Estimates for ideal, clean interfaces

With estimated r2SCAN+rVV10, we obtain for cubic InP(110) on top of monoclinic AlWO4(20-1) an interface separation energy of 0.56 J m⁻². With estimated r2SCAN+rVV10, we obtain for B2 TbMg(110) on top of tetragonal Sr4As2O(001) (remark: this method failed a lab check: work of separation) an interface separation energy of 0.76 J m⁻². Calculations on P21/m ZrSe3(101) on I41/a SrWO4(001) with estimated r2SCAN+rVV10 yield an interface separation energy of 0.43 J m⁻². Calculations on hexagonal NiAs(10-11) on top of orthorhombic V3B4(112) with estimated r2SCAN+rVV10 yield an interface separation energy of 3.06 J m⁻². With estimated r2SCAN+rVV10, we obtain for tetragonal TiGa3(101) on top of tetragonal MoO2(101) an interface separation energy of 2.75 J m⁻². Calculations on bcc V(100) on top of orthorhombic PdP2O6(010) with estimated r2SCAN+rVV10 (remark: this method failed a lab check: work of separation) yield an interface separation energy of 1.9 J m⁻². With estimated r2SCAN+rVV10, we obtain for cubic YIr2(110) on top of cubic Ir(110) an interface separation energy of 5.87 J m⁻². With estimated r2SCAN+rVV10, we obtain for TiSi2(010) (Cmcm) on top of trigonal Rb2PtC2(10-10) (remark: this method failed a lab check: work of separation) an interface separation energy of 0.55 J m⁻².